Fr2Li2PrBe2H11 (Fdd2); ML-r²SCAN shifted to the HSE06 gap; optical birefringence at 589 nm 0.026
Ti9AgN2 (P4/mmm); ML-r²SCAN; total density of states (TDOS) at E_F 0.74 per eV per atom